Approximate values from a learned model for possibly hypothetical materials (not simulated directly)

Within ML-DFT (r2SCAN), LaIrGa2 [Cmcm] is found to have a ΔE_f of -0.80 eV per atom. amorphous Hf64Ba28Ti8 oxide was studied in ML-r2SCAN with HSE06's shift (remark: a learned potential made the glass; this method failed a lab check), where its estimated optical gap E_opt from Tauc extrapolation equals 4.79 eV. Within ML-DFT (r2SCAN), an orthorhombic Sc-Zr compound ScZr₇(010) slab [No. 71] is found to have a H adsorption energy (r2SCAN) of -1.17 eV. Within ML-DFT (r2SCAN), the (011) facet of monoclinic europium tantalum oxide (EuTa₈O₁₉) [No. 5] is found to have a surface energy γ of 1.21 J/m². Within ML-DFT (r2SCAN), a-HfO₂ with a crystalline Ni₃Ca overlayer (remark: a learned potential made the glass; this method failed a lab check) is found to have an effective work function of 3.71 eV. a-Al₀.₈Zr₀.₁₁Si₀.₀₉O₁.₆ was studied in ML-r2SCAN with HSE06's shift (remark: a learned potential made the glass; this method failed a lab check), where its estimated optical gap E_opt from Tauc extrapolation equals 5.69 eV. Within ML-r2SCAN+rVV10, a-La₀.₄₅Si₀.₃₃Hf₀.₂₂O₁.₇₇₅ (remark: a learned potential made the glass) is found to have an elastic modulus of 87 GPa. Within an ML model of a dielectric-dependent hybrid with spin–orbit coupling, a β-Ga₂O₃/β-Al₁.₂₅In₀.₅Ga₀.₂₅O₃ heterostructure, (010) orientation, at the in-plane lattice constant of β-Al₁.₅In₀.₅O₃ (remark: this method failed a lab check) is found to have a valence-band edge of the first layer above that of the second layer of 0.15 eV. Within ML-r2SCAN with HSE06 band edges, a Hf₅Ge₃ contact on AlGaSb₂(110) (remark: this method failed a lab check) is found to have a Schottky barrier height for electrons of 0.39 eV. Within ML-hybrid DFT (HSE06), SrAgGe2 [R-3m] is found to have an estimated band gap of 0.00 eV. the Cr(100)/LiF(100) interface was studied in ML-r2SCAN+rVV10 with HSE06 band edges (remark: this method failed a lab check), where its Schottky barrier height for electrons equals 4.37 eV. Within ML-r2SCAN with HSE06 band edges, Hf2Ni on H-terminated diamond(111) (remark: this method failed a lab check) is found to have a Schottky barrier height for electrons of 4.48 eV.